{"formula": "N-terminated diamond (100)–tungsten disilicide interface", "xc": "ML-r2SCAN", "interface energy [J m-2]": 3.87}
{"formula": "cadmium telluride (001)–Y₃Si₅ interface", "xc": "ML-r2SCAN", "interface energy [J m-2]": -0.09}
{"formula": "SiGe (100)–tantalum interface", "xc": "ML-r2SCAN", "interface energy [J m-2]": 0.32}
{"formula": "H-terminated diamond (110)–yttrium dodecaboride interface", "xc": "ML-r2SCAN", "interface energy [J m-2]": 1.59}